# Estimates from a network trained on simulations for possibly hypothetical materials (not simulated directly)

Within ML-HSE06 with spin–orbit coupling, the MgTe/HgCdTe (Hg content 43.75%) heterojunction, pseudomorphic on CdTe(001) (remark: this method failed a lab check) is found to have a conduction band discontinuity ΔEc (positive if higher in Hg0.4375Cd0.5625Te) of -1.5 eV.
the GaAsSb (Sb content 87.5%)/In0.25Al0.5625Ga0.1875As heterojunction, pseudomorphic on InP(001) was studied in ML-HSE06 with spin–orbit coupling (remark: this method failed a lab check), where its conduction band discontinuity ΔEc (positive if higher in In0.25Al0.5625Ga0.1875As) equals -0.2 eV.
the AlGaP (Al content 37.5%)/AlPSb (Sb content 6.25%) heterojunction, pseudomorphic on GaP(001) was studied in ML-HSE06 with spin–orbit coupling (remark: this method failed a lab check), where its conduction band discontinuity ΔEc (positive if higher in AlP0.9375Sb0.0625) equals -0.4 eV.
Within ML-HSE06 with spin–orbit coupling, Al0.375Ga0.625As/GaAs on AlAs0.3125P0.6875(001) (remark: this method failed a lab check) is found to have a conduction band discontinuity ΔEc (positive if higher in GaAs) of -0.1 eV.
the InAlN (In content 31.25%)/GaN heterojunction, pseudomorphic on Al0.3125Ga0.6875N(10−10) was studied in ML-HSE06 with spin–orbit coupling (remark: this method failed a lab check), where its conduction band discontinuity ΔEc (positive if higher in GaN) equals 0.2 eV.
Within ML-HSE06 with spin–orbit coupling, the In0.9375Ga0.0625As0.5625P0.4375/In0.25Ga0.75As0.25Sb0.75 heterojunction, pseudomorphic on GaSb(001) (remark: this method failed a lab check) is found to have a conduction band discontinuity ΔEc (positive if higher in In0.25Ga0.75As0.25Sb0.75) of 0.3 eV.
the InGaP (In content 93.75%)/HgZnSe (Hg content 12.5%) heterojunction, pseudomorphic on GaAs(001) was studied in ML-HSE06 with spin–orbit coupling (remark: this method failed a lab check), where its conduction band discontinuity ΔEc (positive if higher in Hg0.125Zn0.875Se) equals 0.0 eV.
Within ML-HSE06 with spin–orbit coupling, the SiGe (Ge content 56.25%)/Si0.5Ge0.4375Sn0.0625 heterojunction, pseudomorphic on Si0.5Ge0.5(001) (remark: this method failed a lab check) is found to have a conduction band discontinuity ΔEc (positive if higher in Si0.5Ge0.4375Sn0.0625) of 0.0 eV.
the In0.4375Ga0.5625As0.75P0.25/InP heterojunction, pseudomorphic on GaSb(001) was studied in ML-HSE06 with spin–orbit coupling (remark: this method failed a lab check), where its conduction band discontinuity ΔEc (positive if higher in InP) equals 0.3 eV.
Within ML-HSE06 with spin–orbit coupling, the In0.125Al0.875As0.375P0.625/GaAs heterojunction, pseudomorphic on GaAs(001) (remark: this method failed a lab check) is found to have a conduction band discontinuity ΔEc (positive if higher in GaAs) of 0.1 eV.
the InAlP (In content 37.5%)/In0.875Al0.0625Ga0.0625As heterojunction, pseudomorphic on InP(001) was studied in ML-HSE06 with spin–orbit coupling (remark: this method failed a lab check), where its conduction band discontinuity ΔEc (positive if higher in In0.875Al0.0625Ga0.0625As) equals -0.6 eV.
In0.125Ga0.875As0.1875Sb0.8125/In0.1875Al0.8125As0.1875Sb0.8125 on GaSb(001) was studied in ML-HSE06 with spin–orbit coupling (remark: this method failed a lab check), where its conduction band discontinuity ΔEc (positive if higher in In0.1875Al0.8125As0.1875Sb0.8125) equals 0.7 eV.
the CdZnO (Cd content 12.5%)/GaN heterojunction, pseudomorphic on ZnO(0001) was studied in ML-HSE06 with spin–orbit coupling (remark: this method failed a lab check), where its conduction band discontinuity ΔEc (positive if higher in GaN) equals 0.6 eV.
InAs/AlP0.3125Sb0.6875 on InAs0.1875P0.8125(001) was studied in ML-HSE06 with spin–orbit coupling (remark: this method failed a lab check), where its conduction band discontinuity ΔEc (positive if higher in AlP0.3125Sb0.6875) equals 1.0 eV.
AlAs0.8125Sb0.1875/Al0.625Ga0.375As0.375Sb0.625 on In0.75Al0.25As(001) was studied in ML-HSE06 with spin–orbit coupling (remark: this method failed a lab check), where its conduction band discontinuity ΔEc (positive if higher in Al0.625Ga0.375As0.375Sb0.625) equals 0.4 eV.
Within ML-HSE06 with spin–orbit coupling, the HgTe/MgTe heterojunction, pseudomorphic on CdTe(001) (remark: this method failed a lab check) is found to have a conduction band discontinuity ΔEc (positive if higher in MgTe) of 1.7 eV.
In0.25Ga0.75As0.875Sb0.125/In0.5Al0.5P on GaAs(110) was studied in ML-HSE06 with spin–orbit coupling (remark: this method failed a lab check), where its conduction band discontinuity ΔEc (positive if higher in In0.5Al0.5P) equals 0.3 eV.
In0.25Al0.125Ga0.625N/Al0.8125Ga0.1875N on GaN(0001) was studied in ML-HSE06 with spin–orbit coupling (remark: this method failed a lab check), where its conduction band discontinuity ΔEc (positive if higher in Al0.8125Ga0.1875N) equals 1.5 eV.
the In0.625Al0.3125Ga0.0625As/MgSTe (Te content 25%) heterojunction, pseudomorphic on InP(001) was studied in ML-HSE06 with spin–orbit coupling (remark: this method failed a lab check), where its conduction band discontinuity ΔEc (positive if higher in MgS0.75Te0.25) equals 0.9 eV.
Within ML-HSE06 with spin–orbit coupling, AlAs/In0.3125Al0.6875As0.4375Sb0.5625 on AlSb(001) (remark: this method failed a lab check) is found to have a conduction band discontinuity ΔEc (positive if higher in In0.3125Al0.6875As0.4375Sb0.5625) of 0.4 eV.
Cd0.75Mg0.25S/In0.625Ga0.375As0.4375P0.5625 on GaAs(001) was studied in ML-HSE06 with spin–orbit coupling (remark: this method failed a lab check), where its conduction band discontinuity ΔEc (positive if higher in In0.625Ga0.375As0.4375P0.5625) equals 0.1 eV.
GaAs0.875P0.125/In0.5Al0.5As0.375P0.625 on InP0.9375Sb0.0625(110) was studied in ML-HSE06 with spin–orbit coupling (remark: this method failed a lab check), where its conduction band discontinuity ΔEc (positive if higher in In0.5Al0.5As0.375P0.625) equals 0.6 eV.
Within ML-HSE06 with spin–orbit coupling, Si0.03125Ge0.96875/Al0.1875Ga0.8125As on GaAs(001) (remark: this method failed a lab check) is found to have a conduction band discontinuity ΔEc (positive if higher in Al0.1875Ga0.8125As) of 0.1 eV.
Within ML-HSE06 with spin–orbit coupling, the AlP/AlAsSb (Sb content 37.5%) heterojunction, pseudomorphic on GaP(001) (remark: this method failed a lab check) is found to have a conduction band discontinuity ΔEc (positive if higher in AlAs0.625Sb0.375) of 0.0 eV.
Within ML-HSE06 with spin–orbit coupling, AlSb/In0.4375Al0.5625As0.3125Sb0.6875 on GaSb(001) (remark: this method failed a lab check) is found to have a conduction band discontinuity ΔEc (positive if higher in In0.4375Al0.5625As0.3125Sb0.6875) of -0.3 eV.
Within ML-HSE06 with spin–orbit coupling, In0.8125Ga0.1875As/In0.0625Al0.9375As on InP(001) (remark: this method failed a lab check) is found to have a conduction band discontinuity ΔEc (positive if higher in In0.0625Al0.9375As) of 0.8 eV.
Within ML-HSE06 with spin–orbit coupling, the MgSe/In0.6875Ga0.3125As0.6875P0.3125 heterojunction, pseudomorphic on InP(110) (remark: this method failed a lab check) is found to have a conduction band discontinuity ΔEc (positive if higher in In0.6875Ga0.3125As0.6875P0.3125) of -1.0 eV.
the Hg0.25Cd0.5625Mg0.1875S/CdSSe (Se content 56.25%) heterojunction, pseudomorphic on GaAs(001) was studied in ML-HSE06 with spin–orbit coupling (remark: this method failed a lab check), where its conduction band discontinuity ΔEc (positive if higher in CdS0.4375Se0.5625) equals 0.1 eV.
Within ML-HSE06 with spin–orbit coupling, the SiGe (Ge content 65.625%)/Pd heterojunction, pseudomorphic on Si(001) (remark: this method failed a lab check) is found to have a conduction band discontinuity ΔEc (positive if higher in Pd) of -0.2 eV.
Si0.65625Ge0.34375/Ge on Si(001) was studied in ML-HSE06 with spin–orbit coupling (remark: this method failed a lab check), where its conduction band discontinuity ΔEc (positive if higher in Ge) equals 0.3 eV.
the ZnCdSe (Zn content 25%)/CdMgSe (Cd content 12.5%) heterojunction, pseudomorphic on InP(110) was studied in ML-HSE06 with spin–orbit coupling (remark: this method failed a lab check), where its conduction band discontinuity ΔEc (positive if higher in Cd0.125Mg0.875Se) equals 0.9 eV.
Within ML-HSE06 with spin–orbit coupling, the Ge/Zn0.75Cd0.25S0.8125Te0.1875 heterojunction, pseudomorphic on InP(001) (remark: this method failed a lab check) is found to have a conduction band discontinuity ΔEc (positive if higher in Zn0.75Cd0.25S0.8125Te0.1875) of 0.3 eV.